Predictions of a model fitted to DFT for real and hypothetical materials (not simulated directly).

Formula & Space group & Case & Functional & Surface energy [J/m²] \\
\hline
Ca$_3$V$_4$Si$_6$(10-11) surface & P-3m1, no. 164 & - & ML-r2SCAN meta-GGA & 1.28 \\
TaW$_2$N$_5$(010) surface & Cmcm, no. 63 & - & ML-r2SCAN meta-GGA & 1.04 \\
RuB & Pm-3m & (111) surface & ML-r2SCAN meta-GGA & 2.78 \\
La$_2$TbSc$_6$(311) surface & C2/m, no. 12 & - & ML-r2SCAN meta-GGA & 1.04 \\
Nb$_8$Y$_7$N$_6$(0001) surface & R-3m, no. 166 & - & ML-r2SCAN meta-GGA & 1.51 \\
Cr$_9$Ru$_4$(0001) surface & R-3m, no. 166 & - & ML-r2SCAN meta-GGA & 2.51 \\
CsZr$_6$Se$_8$(011) surface & Pmm2, no. 25 & - & ML-r2SCAN meta-GGA & 0.64 \\
Y$_2$Te$_3$(201) surface & Pnma, no. 62 & - & ML-r²SCAN+rVV10 & 0.66 \\
TaO(VO4) & Cc & (010) surface & ML-r2SCAN meta-GGA & 0.96 \\
K2Pb3F8 & C2/m & (100) surface & ML-r2SCAN meta-GGA & 0.13 \\
CoNi$_3$As$_4$(100) surface & Pmma, no. 51 & - & ML-r2SCAN meta-GGA & 1.03 \\
Li3CuS8 & P21/c & (010) surface & ML-r2SCAN meta-GGA & 0.25 \\
ErMoB4 & P6/mmm & (10-12) surface & ML-DFT (PBEsol) & 2.36 \\
KScO$_2$(021) surface & Cmce, no. 64 & - & ML-r2SCAN meta-GGA & 0.64 \\
SmMo$_2$(10-10) surface & P6/mmm, no. 191 & - & ML-r2SCAN meta-GGA & 1.69 \\
ScTe(100) surface & Fm-3m, no. 225 & - & ML-r2SCAN meta-GGA & 0.31 \\